| compound | symmetry | theory | effective mass of a hole (m*h) [mₑ] |
|---|---|---|---|
| Na2Sc(SO4)F3 | Cmce, No. 64 | ML-DFT-r2SCAN | 10 |
| Mn2Ta2O7 | Fd-3m, No. 227 | ML-r2SCAN+U | 4 |